According to ML-r2SCAN, ScVNi6 (space group Pmm2, No. 25) has a highest plasma frequency of 3.2 eV. At the ML-r2SCAN+rVV10 level, GeSeO4 (space group Pmmn, No. 59) shows a distance to the next valence band of 0.01 eV. According to ML-PBEsol, NaSc3Ti5V6C15 (space group C2, No. 5) has a largest atomic moment of 0.13 μB. At the ML-r2SCAN+rVV10 shifted to the HSE06 gap level, Cs2Ta3O5Cl7 (space group C2/c, No. 15) shows a refractive index at long wavelengths of 1.9. At the ML-r2SCAN shifted to the HSE06 gap level, Sr3Sc2O5Cl2 (space group I4/mmm, No. 139) shows an onset of direct absorption at 1 per μm of 6.2 eV. At the ML-r2SCAN level, La3HgO2 (space group Immm, No. 71) shows a cohesive energy of 5.3 eV/atom. According to ML-r2SCAN, Hf7Ta4Ti3O30 (space group R-3m) (at 300 K) has a median lifetime (heat carriers) of 3.5 ps. At the ML-r2SCAN+rVV10 level, Y3Rh2Sb3 (space group Cmcm, No. 63) shows an absorption of a small sphere in water (700 to 1350 nm) of 6.5 μm²/μm³. At the ML-r2SCAN level, Cs2Pb2Te3 (space group I213, No. 199) shows a density of 5.2 g/cm³. At the ML-r2SCAN level, LaRhZnAl (space group F-43m) (remark: probably metallic, and in good metals electrons carry most of the heat) shows a minimum lattice thermal conductivity of 0.54 W/(m K). According to ML-r2SCAN, CoNi6Cu (space group P4/mmm, No. 123) has a lead of parallel spins over the best other order of 44 meV per magnetic atom. According to ML-r2SCAN, Ni3CuAg2 (space group P-3m1, No. 164) has a width of hyperbolic range of 0.00 eV.